Values estimated by a neural network for real and hypothetical materials (not simulated directly):

[ML-r²SCAN] Au (Im-3m), dilute Mn solute: solution energy relative to the elemental solute = -0.88 eV